Predictions of a model fitted to DFT for real and hypothetical materials (not first-principles results)

When Ca2CuAs2 in C2/m is calculated with ML-GGA-PBEsol, the bulk modulus B_0 is 62 GPa.
When Si26.9Y4.9Ti3.1O60.5N4.6 glass is calculated with ML-r²SCAN (remark: a learned potential made the glass), the E_form is -2.9 eV per atom.
When the junction between PbSnO3 and CaSnO3 on AgTaO3(001) is calculated with an ML model of a dielectric-dependent hybrid with spin–orbit coupling (remark: this method failed a lab check), the valence band offset of the first layer with respect to the second layer is 1.3 eV.
We ran ML-HSE on orthorhombic Zr2TeO4(VO4)2 (100) in Pbcn, #60 (from the bulk band edges) and found that its ionization potential is 9.0 eV.
When the junction between β-Al1.5In0.25Ga0.25O3 and β-AlGa0.75In0.25O3 on β-Al0.5Ga1.5O3(001) is calculated with an ML model of a dielectric-dependent hybrid with spin–orbit coupling (remark: this method failed a lab check), the conduction band offset of the second layer with respect to the first layer is -0.3 eV.
When the junction between Ga0.8125Al0.1875N and In0.3125Al0.625Ga0.0625N on Al0.0625Ga0.9375N(0001) is calculated with ML-HSE06 with spin–orbit coupling (remark: this method failed a lab check), the conduction band offset of the second layer with respect to the first layer is -0.5 eV.
We ran ML-HSE06 with spin–orbit coupling on the junction between InAs and Hg0.625Mg0.375Se0.75Te0.25 on GaSb(001) (remark: this method failed a lab check) and found that its conduction band offset of the second layer with respect to the first layer is 0.1 eV.
We ran ML-r²SCAN on tetragonal Y3Ir4Tl2 in I4/mmm, #139 and found that its plasma energy is 3.3 eV.
When amorphous Ge65Y32Al3 oxynitride with 12% N is calculated with an ML model of a learned potential, the volumetric mass density is 4.3 g cm⁻³.
When the Mg_Na–Na_Mg double antisite in cubic LaPrMgNa in F-43m, #216 (charge: 0) is calculated with ML-r²SCAN, the formation energy of a close antisite pair is 0.0 eV.
We ran ML-r2SCAN with hybrid band edges on a-Ta0.6P0.4O2.5 in contact with GaN (remark: a learned potential made the glass; this method failed a lab check) and found that its conduction band offset (insulator relative to the semiconductor) is 1.9 eV.
When rhombohedral Br6In2C in R3, #146 is calculated with ML-r²SCAN, the bulk modulus B_0 is 9 GPa.
We ran ML-r2SCAN+rVV10 on cubic LiBr (210) in F-43m, #216 and found that its surface energy σ is 0.4 J m⁻².
We ran ML-r²SCAN on glassy zirconium-calcium-tantalum (61 at.% Zr, 30 at.% Ca and 9 at.% Ta) (remark: a learned potential made the glass) and found that its E_form is 0.3 eV per atom.
When stillwellite-type NdSiBO5 in P31, #144 is calculated with ML-HSE (remark: 4f levels left out), the estimated energy band gap is 7.2 eV.
We ran ML-r2SCAN on a learned potential's paths on oxygen diffusion via vacancies in monoclinic Sb2Te2O7 in C2/m, #12 (ion charge: -2, path: the easiest) and found that its migration barrier is 0.6 eV.
When the junction between ZnS0.25Se0.375Te0.375 and In0.8125Ga0.1875As0.1875P0.8125 on InP(001) is calculated with ML-HSE06 with spin–orbit coupling (remark: this method failed a lab check), the conduction band offset of the second layer with respect to the first layer is -0.5 eV.
When orthorhombic Ca3Nb3InPd3Rh3 in Imma, #74 is calculated with ML-r²SCAN, the bulk modulus B_0 is 121 GPa.
We ran ML-r²SCAN on ZnCdAg4Mo4O16 in P21 and found that its bulk modulus B_0 is 55 GPa.
When a-B0.9P0.1O1.6 in contact with GaN is calculated with ML-r2SCAN with hybrid band edges (remark: a learned potential made the glass; this method failed a lab check), the conduction band offset (insulator relative to the semiconductor) is 4.8 eV.
When the junction between Ga0.125In0.875As and Al0.5Ga0.5As0.4375Sb0.5625 on InP(001) is calculated with ML-HSE06 with spin–orbit coupling (remark: this method failed a lab check), the valence band offset of the first layer with respect to the second layer is -0.1 eV.
When NaBi3 in P4/mmm is calculated with ML-r2SCAN+rVV10, the plasma energy is 7.5 eV.
When orthorhombic In3Sb2Se (103) in Immm, #71 is calculated with ML-r2SCAN+rVV10, the work function Φ is 4.4 eV.
We ran ML-r²SCAN on a neutral Si vacancy in Zr2Cr4Si5 in Ibam (Si-rich) and found that its formation enthalpy is 2.0 eV.
When rhombohedral Hf3MoC4 in R-3m, #166 is calculated with ML-GGA-PBEsol, the bulk resistivity at room temperature is 56 μΩ-cm.
We ran ML-r²SCAN on monoclinic Ba2BiNbO6 in C2/m, #12 and found that its electron effective mass is 0.6 mₑ.
When a Zn_Ga center in monoclinic GaTaO4 in P2/c, #13 (in the growth that favours it most) is calculated with ML-r2SCAN with HSE06 band edges (remark: further charges may be stable), the formation energy with the Fermi level at midgap is 0.5 eV.
We ran ML-HSE06 with spin–orbit coupling on the junction between AlSb and Al0.0625In0.9375As on Al0.625Ga0.375Sb(001) (remark: this method failed a lab check) and found that its valence band offset of the first layer with respect to the second layer is 0.1 eV.
We ran ML-r2SCAN+rVV10 on Fd-3m YNi2(100) on P2/c MgWO4(11-1) (remark: this method failed a lab check) and found that its work of separation W_sep is 2.3 J m⁻².
We ran ML-GGA-PBEsol on cubic ZrSn2 (331) in Fd-3m, #227 and found that its work function Φ is 4.1 eV.
When a two-layer HfTe2 slab is calculated with ML-r2SCAN+rVV10 (remark: this method failed a lab check), the ideal work of separation is 0.31 J m⁻².
We ran ML-r2SCAN+rVV10 with HSE06 band edges on the zircon-structured HfSiO4(100)/Mo(110) interface and found that its n-type Schottky barrier is 2.5 eV.